A fitted model's guesses for materials that may not exist (not first-principles results)

We ran ML-r2SCAN+rVV10 with HSE06 band edges on Fm-3m PbF2(111) on Pa-3 RuTe2(100) and found that its valence band offset Ev(PbF2) − Ev(RuTe2) is -2.2 eV.
We ran ML-HSE06 + spin-orbit coupling on the interface of AlAsP (62.5% P) with Zn0.625Cd0.375S0.8125Se0.1875, pseudomorphic on ZnSe(110) (remark: this method failed a lab check) and found that its valence band offset Ev(AlAs0.375P0.625) − Ev(Zn0.625Cd0.375S0.8125Se0.1875) is 0.8 eV.
We ran ML-r2SCAN+rVV10 with HSE06 band edges on AgCoO2(10-10) (P63/mmc) with a ZnS(110) (F-43m) overlayer and found that its valence band offset Ev(ZnS) − Ev(AgCoO2) is 0.0 eV.
We ran ML-r2SCAN+D3 on amorphous Si24Se76 (remark: a learned potential made the glass) and found that its energy of formation (E_form) is -0.3 eV per atom.